| Formula | Theory | Remark | ΦBn [eV] |
|---|---|---|---|
| 1L SnO on a CoSi2 (111) electrode | ML-r2SCAN+rVV10 with HSE06 band edges | this method failed a lab check | 1.58 |
| 1L SnS on a TiTe2 electrode | ML-r2SCAN+rVV10 with HSE06 band edges | this method failed a lab check | 1.72 |
| 1L HfS2 on a TiSe2 electrode | ML-r2SCAN+rVV10 with HSE06 band edges | this method failed a lab check | 0.58 |
| monolayer InSe on NiSi2(110) | ML-r2SCAN+rVV10 with HSE06 band edges | this method failed a lab check | 0.52 |
| 1L α-In2Se3 (octahedral In down) on a Co (10-10) electrode | ML-r2SCAN+rVV10 with HSE06 band edges | this method failed a lab check | -0.16 |
| 1L antimonene on a Ca2N electrode | ML-r2SCAN+rVV10 with HSE06 band edges | this method failed a lab check | 0.63 |
| 1L TiS3 on an Y (0001) electrode | ML-r2SCAN+rVV10 with HSE06 band edges | this method failed a lab check | -0.04 |
| 1L ZrNCl on a Sn (101) electrode | ML-r2SCAN+rVV10 with HSE06 band edges | this method failed a lab check | 0.18 |
| 1L BiOI on an AuAl2 (111) electrode | ML-r2SCAN+rVV10 with HSE06 band edges | this method failed a lab check | -0.55 |
| 1L ZrNCl on a Fe (110) electrode | ML-r2SCAN+rVV10 with HSE06 band edges | this method failed a lab check | 0.07 |
| 1L α-In2Se3 (tetrahedral In down) on a Ta2Se electrode | ML-r2SCAN+rVV10 with HSE06 band edges | this method failed a lab check | 0.13 |
| monolayer MoSSe (S side down) on TiTe2 | ML-r2SCAN+rVV10 with HSE06 band edges | this method failed a lab check | 0.63 |
| 1L PdS2 on a Rh (100) electrode | ML-r2SCAN+rVV10 with HSE06 band edges | this method failed a lab check | 0.78 |
| 1L antimonene on a Pb (111) electrode | ML-r2SCAN+rVV10 with HSE06 band edges | this method failed a lab check | 0.64 |
| 1L GeSe on a HfTe2 electrode | ML-r2SCAN+rVV10 with HSE06 band edges | this method failed a lab check | 1.58 |
| 1L MoSi2N4 on a Sc (0001) electrode | ML-r2SCAN+rVV10 with HSE06 band edges | this method failed a lab check | -0.17 |